Estimates for ideal, clean interfaces

[ML-r2SCAN+rVV10] TbTe(100) [Fm-3m]/ZrSi2(021) [Cmcm] interface: work of separation = 1.21 J m-2
[ML-r2SCAN+rVV10] Fm-3m ThGe(100) on P42/mnm RuO2(110): work of separation = 3.38 J m-2
[ML-r2SCAN+rVV10] TiTc(100) [Pm-3m]/ScNiSb(100) [F-43m] interface (remark: this method failed a lab check: work of separation): work of separation = 3 J m-2
[ML-r2SCAN+rVV10] Tm(10-11) [P6_3/mmc]/Rb2SnCl6(111) [Fm-3m] interface (remark: this method failed a lab check: work of separation): work of separation = 2.16 J m-2
[ML-r2SCAN+rVV10] WB(001) [I4_1/amd]/YPd3(110) [Pm-3m] interface: work of separation = 3.43 J m-2
[ML-r2SCAN+rVV10] Cu(100) [Fm-3m]/Li(111) [Im-3m] interface: work of separation = 2.02 J m-2
[ML-r2SCAN+rVV10] PrH2(111) [Fm-3m]/Fe(100) [Im-3m] interface: work of separation = 2.65 J m-2
[ML-r2SCAN+rVV10] HfIr3(110) [Pm-3m]/BeTe(110) [F-43m] interface (remark: this method failed a lab check: work of separation): work of separation = 2.7 J m-2
[ML-r2SCAN+rVV10] Sc2C(0001) [P-3m1]/CoSi2(111) [Fm-3m] interface: work of separation = 3.43 J m-2
[ML-r2SCAN+rVV10] FeNi3(110) [Pm-3m]/Zr3AlN(021) [Cmcm] interface: work of separation = 4.38 J m-2
[ML-r2SCAN+rVV10] I-43d Cu15Si4(110) on Pm-3n V3Si(110): work of separation = 4.7 J m-2
[ML-r2SCAN+rVV10] Pm-3m Pd3Sn(100) on Fd-3m ZnRh2O4(100) (remark: this method failed a lab check: work of separation): work of separation = 1.98 J m-2